Estimated by a model fitted to DFT

formula & theory & remark & work of separation (WoS) [J/m²] \\
\hline
Rh(111)/LaB6(111) & estimated r²SCAN+rVV10 & this method has passed no lab check, and failed one on pairs that react & 3.4 \\